crystal & symmetry & case & functional & result \\
\hline
orthorhombic H$_2$C$_3$IO$_2$ & Iba2 & - & ML-r2SCAN+rVV10 & transverse sound velocity 1.67 km s⁻¹ \\
monoclinic Mg$_2$ScSbO$_6$ & P2$_1$/c & at 300 kelvin & ML-r2SCAN & lattice thermal conductivity along the c axis 4.9 W m⁻¹ K⁻¹ \\
TiMo2CaC2 & P63/mmc & - & ML-r2SCAN & density of states at the Fermi level 0.530 per eV per atom \\
orthorhombic GeSn$_2$ & Cmcm & - & ML-r2SCAN & widest phononic band gap 2 cm-1 \\
hexagonal SrIr$_3$Ga$_2$ & P6/mmm & - & ML-r2SCAN & stiffness matrix element C$_{13}$ 124 GPa \\
orthorhombic CsBa$_2$Au$_3$ & Cmcm & - & ML-r2SCAN & lowest Drude plasma frequency 2.02 eV \\
rhombohedral CaYbMn$_2$Ge$_4$Ru$_2$ & R$\bar{3}$m & - & ML-r2SCAN & rms electron group velocity at E$_F$ 2.86 ×10⁵ m/s \\
BaLaZnTaO6 & P1 & - & ML-r2SCAN & infrared intensity sum 10392 km/mol \\